Estimates for ideal, clean interfaces

- tetragonal MgH2(110) with a tetragonal AcOBr(001) overlayer: estimated r²SCAN+rVV10 work per unit area to separate the interface into two free surfaces 0.58 J m⁻²
- cubic Rh2P(100) with a rhombohedral LaCuO3(01-12) overlayer: estimated r²SCAN+rVV10 work per unit area to separate the interface into two free surfaces 4 J m⁻²
- cubic TiW(111) [bcc (111)] with a cubic TmIn3(111) overlayer: estimated r²SCAN+rVV10 work per unit area to separate the interface into two free surfaces 3.03 J m⁻²
- cubic ScNiBi(110) with a rhombohedral KYS2(10-14) overlayer: estimated r²SCAN+rVV10 work per unit area to separate the interface into two free surfaces 0.76 J m⁻²
- tetragonal Ir3Si(110) with a hexagonal MoC(10-11) overlayer: estimated r²SCAN+rVV10 work per unit area to separate the interface into two free surfaces 5.25 J m⁻²
- hexagonal AuSn(10-11) with a cubic Au(110) overlayer: estimated r²SCAN+rVV10 work per unit area to separate the interface into two free surfaces 1.93 J m⁻²
- P4/nmm InBi(001) on Pnma CaTiO3(010): estimated r²SCAN+rVV10 (remark: this method failed a lab check: work of separation) work per unit area to separate the interface into two free surfaces 0.43 J m⁻²
- Pnma Co2Si(001) on P6/mmm BaAg5(0001): estimated r²SCAN+rVV10 work per unit area to separate the interface into two free surfaces 2.22 J m⁻²
- Im-3m Ta(110) on I4/mmm Sr2TiO4(110): estimated r²SCAN+rVV10 (remark: this method failed a lab check: work of separation) work per unit area to separate the interface into two free surfaces 1.78 J m⁻²
- cubic AuZn(111) with a tetragonal MnPt(001) overlayer: estimated r²SCAN+rVV10 work per unit area to separate the interface into two free surfaces 3.1 J m⁻²
- cubic ErNiSb(110) with a monoclinic Ga2Se3(010) overlayer: estimated r²SCAN+rVV10 work per unit area to separate the interface into two free surfaces 1.36 J m⁻²
- Cmcm VB(010) on C2/m BaBiO3(111): estimated r²SCAN+rVV10 (remark: this method failed a lab check: work of separation) work per unit area to separate the interface into two free surfaces 3.87 J m⁻²
- trigonal SnS2(0001) with a cubic LaRh2(111) overlayer: estimated r²SCAN+rVV10 (remark: this method failed a lab check: work of separation) work per unit area to separate the interface into two free surfaces 1.89 J m⁻²
- tetragonal CdSnAs2(110) with a cubic CaO(100) overlayer: estimated r²SCAN+rVV10 work per unit area to separate the interface into two free surfaces 0.44 J m⁻²
- tetragonal FeNi(001) with a hexagonal Mg(10-11) overlayer: estimated r²SCAN+rVV10 work per unit area to separate the interface into two free surfaces 2.42 J m⁻²
- cubic SrO(100) with a cubic TmIn3(100) overlayer: estimated r²SCAN+rVV10 (remark: this method failed a lab check: work of separation) work per unit area to separate the interface into two free surfaces 0.82 J m⁻²